Surrogate-model predictions

## monoclinic Pt6Si5(001) on a tetragonal Ti2N(110) substrate
ML-r2SCAN+rVV10 results
work of interfacial separation: 4.6 J/m^2

## Pm-3n Cr3Si(111) on Fm-3m BaS(100)
ML-r2SCAN+rVV10 results
remark: this method failed a lab check: work of separation
work of interfacial separation: 1.4 J/m^2

## monoclinic MoO2(10-1) on a rhombohedral Sr2NI(10-14) substrate
ML-r2SCAN+rVV10 results
remark: this method failed a lab check: work of separation
work of interfacial separation: 0.9 J/m^2

## hexagonal LaBr3(10-10) on an α-B6O(0001) substrate
ML-r2SCAN+rVV10 results
work of interfacial separation: 0.5 J/m^2

## bcc Li(100) on an orthorhombic Sr3GeO(010) substrate
ML-r2SCAN+rVV10 results
remark: this method failed a lab check: work of separation
work of interfacial separation: 1 J/m^2

## monoclinic BiSe2(100) on an orthorhombic In4Se3(010) substrate
ML-r2SCAN+rVV10 results
work of interfacial separation: 0.4 J/m^2

## orthorhombic CoB(110) on an orthorhombic IrGe(101) substrate
ML-r2SCAN+rVV10 results
work of interfacial separation: 3.6 J/m^2

## orthorhombic BaPd(010) on a hexagonal TaB2(0001) substrate
ML-r2SCAN+rVV10 results
work of interfacial separation: 1.9 J/m^2